Machine-learning estimates, not calculations

| crystal | method | remark | work of separation W_sep [J/m^2] |
|---|---|---|---|
| Pm-3m NiAl(110) on P63/mmc Hf(10-10) | ML-estimated r2SCAN+rVV10 | - | 3.58 |
| V3Sn(100) on top of zinc silicon arsenide (100) | ML-estimated r2SCAN+rVV10 | this method failed a lab check: work of separation | 2.38 |
| Ga4GeO8(001) on top of hexagonal molybdenum ditelluride (0001) | ML-estimated r2SCAN+rVV10 | - | 0.38 |
| copper(111) on top of AgScSe2(10-12) | ML-estimated r2SCAN+rVV10 | this method failed a lab check: work of separation | 1.4 |
| Pd3Sn(100) on top of t-ZrO2(001) | ML-estimated r2SCAN+rVV10 | this method failed a lab check: work of separation | 1.26 |
| Fm-3m Rh(111) on R-3m RbTbS2(10-14) | ML-estimated r2SCAN+rVV10 | this method failed a lab check: work of separation | 1.59 |
| Li2PdO2(001) on top of strontium hydride (100) | ML-estimated r2SCAN+rVV10 | - | 0.95 |
| vanadium(110) on top of Y4C5(010) | ML-estimated r2SCAN+rVV10 | - | 4.3 |